Estimates for ideal, clean interfaces

Crystal & Method & Work of separation (WoS) [J/m²] \\
\hline
molybdenum disilicide (101)/Hf₃Ge₂ (110) interface & ML-r2SCAN+rVV10 & 3.64 \\